## AlO(OLi) in R3m
ML-r2SCAN results
remark: without LO-TO splitting
top zone-centre optical mode: 788 cm^-1

## AgGeIn$_2$V$_3$O$_{12}$(130) surface in C2/c
ML-PBEsol results
surface energy: 0.61 J m⁻²

## GaAs0.5625Sb0.4375/In0.0625Al0.875Ga0.0625As on InP(110)
ML-HSE06 + spin-orbit coupling results
remark: this method failed a lab check
band offset VBM(first layer) − VBM(second layer): 0.73 eV

## 1L-Sb$_2$Te$_3$/Ag (100)
ML-r2SCAN+rVV10 results
unrelaxed W$_{sep}$: 0.85 J m⁻²